Surrogate-model predictions for possibly hypothetical materials

When SrGdYP4O14 in I-4m2 is calculated with ML-r²SCAN, the estimated E_g is 5.01 eV.
We ran ML-r2SCAN+rVV10 with HSE06 band edges on Li3NbO4(110) (I-43m) covered by AlInAs2(100) (P-4m2) [zincblende (110)] and found that its hole barrier from AlInAs2 into Li3NbO4 is 3.57 eV.
When a MoIr3/ZnS(110) Schottky contact is calculated with ML-r2SCAN with HSE06 band edges (remark: this method failed a lab check), the Schottky barrier to the conduction band is 1.32 eV.
We ran ML-r²SCAN on Al(SeO4)(OH) in C2/c and found that its ε(0) is 7.2.
When Li2MnSi in Fm-3m is calculated with ML-r²SCAN, the average linear thermal expansion coefficient at room temperature is 25.3 ppm/°C.
We ran ML-r²SCAN on the (010) surface of In2SnO5 in Pnnm and found that its ionization potential is 7.22 eV.
When the 1L-BiOI/CoSi2(111) interface is calculated with ML-r2SCAN+rVV10 with HSE06 band edges (remark: this method failed a lab check), the Schottky barrier to the conduction band is 0.06 eV.
When Y6Sc4Se15 in C2 is calculated with ML-r²SCAN, the ΔE_f is -2.08 eV/atom.
We ran ML-r2SCAN0 on Zn3WO5 in Cmc21 (remark: without LO-TO splitting) and found that its highest Γ-point phonon frequency is 860 1/cm.
When ordered Ba0.5Ca0.5NbO3 in R32 is calculated with ML-r²SCAN, the ρ(300 K) is 15.1 μΩ·cm.
When the (203) surface plane of Ti2TaC3 in Pnma is calculated with ML-r²SCAN, the work function φ is 3.82 eV.
When SrIn2 in P63/mmc is calculated with ML-r²SCAN, the ρ(300 K) is 32.5 μΩ·cm.